At the ML-r²SCAN+rVV10 with HSE06 band edges level, MoN(11-20) on BiOF(001) (remark: this method failed a lab check) shows an electron barrier of 0.3 eV. At the ML-r²SCAN+rVV10 with HSE06 band edges level, PdTe(10-10) on CdO(100) (remark: this method failed a lab check) shows an electron barrier of -0.2 eV. According to ML-r²SCAN+rVV10 with HSE06 band edges, NbAs(101) on CaMoO4(001) (remark: this method failed a lab check) has an electron barrier of 0.5 eV. At the ML-r²SCAN+rVV10 with HSE06 band edges level, Pt(110) on orthorhombic BiVO4(010) (remark: this method failed a lab check) shows an electron barrier of 0.9 eV. At the ML-r²SCAN+rVV10 with HSE06 band edges level, Hf2Si(001) on CaIr2P2(0001) (remark: this method failed a lab check) shows an electron barrier of 0.4 eV. According to ML-r²SCAN+rVV10 with HSE06 band edges, Fm-3m Cu(110) on Cmcm CaPtO3(010) (remark: this method failed a lab check) has an electron barrier of 1.2 eV. According to ML-r²SCAN+rVV10 with HSE06 band edges, Hf3Te2(001) on Rb2O(111), fit 2 (remark: this method failed a lab check) has an electron barrier of 2.1 eV. According to ML-r²SCAN+rVV10 with HSE06 band edges, Im-3m Nb(110) on P-3m1 CaMg2As2(0001), fit 3 (remark: this method failed a lab check) has an electron barrier of 0.4 eV. At the ML-r²SCAN+rVV10 with HSE06 band edges level, RuO2(100) on La2SiO5(100) (remark: this method failed a lab check) shows an electron barrier of 4.1 eV. According to ML-r²SCAN+rVV10 with HSE06 band edges, Fm-3m Th(100) on P63/mmc BN(0001) (remark: this method failed a lab check) has an electron barrier of 1.5 eV. According to ML-r²SCAN+rVV10 with HSE06 band edges, Pd(100) on GeSb2Te4(0001) (remark: this method failed a lab check) has an electron barrier of 0.2 eV. At the ML-r²SCAN+rVV10 with HSE06 band edges level, In(110) on BaSiO3(001) (remark: this method failed a lab check) shows an electron barrier of 2.3 eV. According to ML-r²SCAN+rVV10 with HSE06 band edges, Ti3Al(10-10) on AlN(0001)A (remark: this method failed a lab check) has an electron barrier of 2.5 eV. According to ML-r²SCAN+rVV10 with HSE06 band edges, P-6m2 TaN(10-11) on P-43m Cu3TaSe4(100) (remark: this method failed a lab check) has an electron barrier of 1.0 eV. At the ML-r²SCAN+rVV10 with HSE06 band edges level, Im-3m Nb(110) on Ia-3 Gd2O3(110) (remark: this method failed a lab check; 4f levels left out) shows an electron barrier of 1.2 eV. According to ML-r²SCAN+rVV10 with HSE06 band edges, P63/mmc Ru(10-10) on R-3m RbNdSe2(10-14), fit 2 (remark: this method failed a lab check; 4f levels left out) has an electron barrier of 0.6 eV.